Estimated by a model fitted to DFT

Compound  Space group  System  Functional  Result
theta-Al2O3  C2/m  substitutional Ti on the Al site and the F_O substitutional defect on neighbouring sites  estimated HSE06  charge-neutral pair binding energy 1.77 eV
polar orthorhombic HfO2  -  As on the Hf site paired with substitutional Sn on the Hf sublattice  estimated HSE06  fixed-charge binding energy for As_Hf(+1) + Sn_Hf(0) → As_Hf–Sn_Hf(+1) 0.26 eV